Estimates from a network trained on simulations for real and hypothetical materials (not simulated directly)

crystal, symmetry, method, average elastic wave velocity vm [km/s]
Ba6Nb2Te3S14O6, P-1, ML-DFT (r2SCAN), 2.05
MgCrP2O7, C2, ML-r2SCAN+U, 4.70